Predictions of a model fitted to DFT for possibly hypothetical materials (not simulated directly).

With ML-r2SCAN+U, we obtain for Mg and Mn on each other's sites in MgMn4O8 (R-3m) (charge: 0) a formation energy of a close antisite pair of 0.06 eV.
With ML-r2SCAN, we obtain for the Ta–Rh antisite pair in TaCoRhIr intermetallic (Pmmm) (charge: 0) a formation energy of a close antisite pair of 1.76 eV.